Surrogate-model predictions

Within ML-r²SCAN+rVV10, cobalt(0001) deposited on Zr-ended zirconium diboride (0001) (remark: this method has passed no lab check, and failed one on pairs that react) is found to have a work of separation of 4.81 J/m².
Fd-3m LaRh2(111) on Pm-3m Pd3Sn(111) was studied in ML-r²SCAN+rVV10, where its work of separation equals 2.71 J/m².
R-3c Ga2O3(01-12) on R-3c RhF3(01-12) was studied in ML-r²SCAN+rVV10, where its work of separation equals 1.75 J/m².
Within ML-r²SCAN+rVV10, Pnma BaI2(001) on P-3m1 CaI2(0001) is found to have a work of separation of 0.15 J/m².
Within ML-r²SCAN+rVV10, cubic magnesium aluminate (111) with a hexagonal tantalum disulfide (0001) overlayer (remark: this method failed a lab check: work of separation) is found to have a work of separation of 1.1 J/m².
Sr(111) on SrHfO3(001) (orthorhombic perovskite structure) was studied in ML-r²SCAN+rVV10 (remark: this method failed a lab check: a work of adhesion's change between two substrates), where its work of separation equals 0.92 J/m².
Within ML-r²SCAN+rVV10, lithium(110) deposited on indium tantalate (010) (remark: this method failed a lab check: a work of adhesion's change between two substrates) is found to have a work of separation of 2.47 J/m².
Within ML-r²SCAN+rVV10, orthorhombic Ba₂ZnBi₂(010) with a cubic carbon(110) overlayer is found to have a work of separation of 1.52 J/m².
cobalt aluminide (110) deposited on lead(II) oxide (001) was studied in ML-r²SCAN+rVV10 (remark: this method failed a lab check: a work of adhesion's change between two substrates), where its work of separation equals 0.75 J/m².
Pnma Cr3C2(100) on Pm-3m KMgF3(100) was studied in ML-r²SCAN+rVV10 (remark: this method failed a lab check: work of separation), where its work of separation equals 0.98 J/m².
Within ML-r²SCAN+rVV10, Pnma SrSnO3(001) on Pbca PdS2(001) is found to have a work of separation of 0.41 J/m².
P42/mnm RuO2(101) on Pbcm TlF(001) was studied in ML-r²SCAN+rVV10 (remark: this method failed a lab check: work of separation), where its work of separation equals 0.71 J/m².